Estimates for ideal, clean interfaces

{"formula": "cubic Ir (100)/tetragonal MoSi2 (001) stack", "xc": "ML-r2SCAN+rVV10", "interfacial work of separation [J/m²]": 5.3}